Estimates for ideal, clean interfaces

orthorhombic Cu<sub>3</sub>Al(001) on top of cubic YSe(100) | surrogate r²SCAN+rVV10 | work of separation: 1.9 J/m²
CoAl(110) on Ti5Si3(10−10) (Mn5Si3 structure) | surrogate r²SCAN+rVV10 (remark: this method has passed no lab check, and failed one on pairs that react) | work of separation: 4.1 J/m²